# Approximate values from a learned model for materials that may not exist

Fm-3m Au(100) on P-3m1 Sb2Te(0001); ML-r2SCAN+rVV10 (remark: this method failed a lab check); work of separation per unit area 1.2 J m⁻²
Ag(111) on TiO2-ended SrTiO3(001) (cubic perovskite structure); ML-r2SCAN+rVV10 with HSE06 band edges; n-type Schottky barrier 0.3 eV